Au2Rh2Hf (space group I4/mmm) | ML-r²SCAN | shear modulus 62 GPa